Predictions of a model fitted to DFT for real and hypothetical materials (not first-principles results):

[ML-HSE06] SrPtB2O6 in Pmc2_1: heat of formation = -2.06 eV per atom
[ML-r2SCAN] crystalline Ti3MoN4 in contact with a-HfSiO4 (remark: a learned potential made the glass): unrelaxed W_sep = 1.04 J/m2
[ML-r2SCAN] orthorhombic silver gallium sulfide, 300 K: monoisotopic lattice thermal conductivity = 1.00 W m⁻¹ K⁻¹
[ML-HSE06] CsTiON in Pbca: electronic dielectric constant = 4.25
[ML-r2SCAN] RhScO3(10-14) slab in R3c, from the bulk band edges: ionization potential (IP) = 5.55 eV
[ML-r2SCAN] MoH12Os3C15 in Pna2_1: mean linear CTE at 300 K = 9.0 10⁻⁶/K
[ML-r2SCAN] CaBa2B18(100) slab in P4/mmm: surface energy = 2.25 J/m2
[ML-r2SCAN+rVV10] amorphous Lu42Hf39Zr19 oxide (remark: a learned potential made the glass): ΔE_form = -3.75 eV per atom
[ML-r2SCAN+rVV10 with HSE06 band edges] anosovite-type Ta3N5(001)/orthorhombic Rb2PtS2(001) heterointerface, coincidence cell 3: barrier height for holes going from the film to the substrate = -0.17 eV
[an ML model of a dielectric-dependent hybrid with spin–orbit coupling] β-(InxGa1−x)2O3 (x = 0.25)/β-(AlxGa1−x)2O3 (x = 0.375) interface, pseudomorphic on β-Al0.25Ga1.75O3(010) (remark: this method failed a lab check): barrier height for holes going from the first layer to the second layer = 0.04 eV
[ML-HSE06 with spin–orbit coupling] In0.25Ga0.75As0.4375P0.5625/Al0.5625Ga0.4375As0.3125P0.6875 on GaAs(001) (remark: this method failed a lab check): barrier height for electrons going from the first layer to the second layer = -0.07 eV
[ML-r2SCAN+rVV10] Rb2In2PtBr4Cl2 in I222: lattice contribution to the thermal conductivity at 300 K (directional average, single isotope per element, r2SCAN + BTE) = 0.317 W m⁻¹ K⁻¹
[ML-r2SCAN] Ir2HfSi in Pnma, (100) surface: work function Φ = 3.52 eV
[ML-r2SCAN+rVV10 with HSE06 band edges] Au(111)/Si-terminated X1 oxyorthosilicate-structured La2SiO5(010): ΦBn = 3.15 eV
[ML-r2SCAN+rVV10] WS2 monolayer on a Hf(0001) electrode: unrelaxed work of adhesion = 2.57 J/m2
[ML-r2SCAN] RbMgScF6 in Imma, (121) surface: ionization potential (IP) = 8.28 eV